# Predictions of a model fitted to DFT for real and hypothetical materials (not calculations)

zinc molybdenum oxide (Zn3MoO6) (R3)
functional: ML-r2SCAN+U
compression modulus: 156 GPa

ZrPd3 on InAlP2(001)
functional: ML-r2SCAN with HSE06 band edges
remark: this method failed a lab check
E_c − E_F at the interface: 1.10 eV